Output of a DFT surrogate for known or invented materials.

When amorphous Ge70Te30 (at.%) is calculated with ML-r2SCAN+rVV10 (remark: a learned potential made the glass), the Young's modulus is 47.4 GPa.

We ran ML-r2SCAN+rVV10 with HSE06 band edges on orthorhombic Rb2S3(100)/hexagonal BN(0001) and found that its valence offset (film less substrate) is 1.50 eV.

We ran ML-r2SCAN on a dilute Ge dopant in Pt and found that its heat of solution from its element is -0.72 eV.

We ran ML-r2SCAN with HSE06 band edges on Al incorporated on the Si sublattice (AlSi) in Fe1 Ru1 Si1 Ti1 (F-43m, cubic) (at the defect's most favorable μ limit) (remark: further charges may be stable) and found that its formation energy with Fermi level in mid gap is -0.47 eV.

When cubic ZnS(100)/SiC(110) [F-43m] is calculated with ML-r2SCAN+rVV10 with HSE06 band edges, the valence offset (film less substrate) is -0.35 eV.

We ran ML-r2SCAN+rVV10 on monolayer MoSi2N4 on Pb(111) and found that its unrelaxed work of separation is 0.32 J/m².

When C1 Fe1 O5 Zn1 (P21/c, monoclinic) is calculated with ML-r2SCAN+U, the shear modulus is 38.7 GPa.

We ran ML-r2SCAN on Ca3Ga2PtSi3O13F2 (Cc) and found that its shear modulus is 61 GPa.

When a (101)-oriented As2 Cu2 Sn1 Te1 surface (Imm2, orthorhombic) is calculated with ML-RPBE, the adsorption energy of CO by RPBE is -0.37 eV.

When Ga11 Mn1 (P6/mmm, hexagonal) is calculated with ML-r2SCAN, the plasma frequency is 5.12 eV.

When ScTi4N5 (R-3m) is calculated with ML-r2SCAN, the phonon-limited resistivity at 300 K is 26.8 μΩ cm.

When amorphous (SiO2)0.817(Al2O3)0.071(La2O3)0.071(P2O5)0.041 is calculated with ML-r2SCAN (remark: a learned potential made the glass), the static dielectric constant is 6.04.